Machine-learning estimates, not calculations

R-3m PtTe(0001) on Pnma CaH2(001) by estimated r2SCAN+rVV10 (remark: this method failed a lab check: work of separation) => work of separation 0.5 J m-2
Cu(111)/Tl(0001) by estimated r2SCAN+rVV10 => work of separation 1.8 J m-2
NiB(010)/SrAgP(10-12) by estimated r2SCAN+rVV10 (remark: this method failed a lab check: work of separation) => work of separation 1.7 J m-2
AgScO2(01-12)/NdSF(001) by estimated r2SCAN+rVV10 => work of separation 0.9 J m-2
YRh2(110)/Al(100) by estimated r2SCAN+rVV10 => work of separation 4.1 J m-2
LaPb3(111)/ThRh3(111) by estimated r2SCAN+rVV10 => work of separation 2.5 J m-2
MgAu(111)/IrO2(100) by estimated r2SCAN+rVV10 => work of separation 2.7 J m-2
AgLaOS(001)/AlInP2(001) [zincblende (100)] by estimated r2SCAN+rVV10 => work of separation 2 J m-2
SrGd2O4(001)/InP(110) by estimated r2SCAN+rVV10 => work of separation 0.7 J m-2
AuSn4(010)/TiAl(001) by estimated r2SCAN+rVV10 => work of separation 3.6 J m-2
NbRu(110)/MnIr(110) by estimated r2SCAN+rVV10 => work of separation 4.8 J m-2
YB2(11-20)/ScSe(100) by estimated r2SCAN+rVV10 => work of separation 2.1 J m-2